Calculated results with some random noise added

Calculations on the first-neighbour pair formed by the C-on-S substitution and O at a site normally held by S in bulk 2H-WS2 with approximate HSE06 (remark: C_S–O_S(0) has its parts in two layers) yield an energy lowering upon pairing, C_S(0) + O_S(0) → C_S–O_S(0) of 0.21 eV.